Calculated results with some random noise added

α-quartz germanium dioxide (space group P3121), interstitial nitrogen diffusion, q=+3 | approximate r2SCAN meta-GGA | barrier to migration in the [0 0 1] direction 1.6 eV
SiC (space group F-43m), vanadium migration by the interstitial mechanism, 3C, charge 0, unpaired electrons: 5 | approximate r2SCAN meta-GGA (remark: In r2SCAN, at the highest saddle, a mostly filled level lies 0.13 eV above the host's conduction edge, so with that method's gap the defect may not hold this charge there; If the spin changes on the way, to 3 unpaired electrons, the barrier in r2SCAN could be as low as 2.88 eV; If the spin changes on the way, to 3 unpaired electrons, the barrier in HSE06 could be as low as 2.90 eV; If the spin changes on the way, to 1 unpaired electrons, the barrier in r2SCAN in the smaller cell could be as low as 3.09 eV) | ΔEm for 3D migration 3.83 eV
TiO2 (space group P42/mnm), As migration by the interstitial mechanism, rutile, charge +5 | approximate r2SCAN meta-GGA (remark: The test that the top is a first-order saddle didn't settle) | barrier to migration in the [0 0 1] direction 0.88 eV